Within ML-DFT-r2SCAN, monoclinic Sr4AuO(010) [#11] is found to have a WF of 2.5 eV.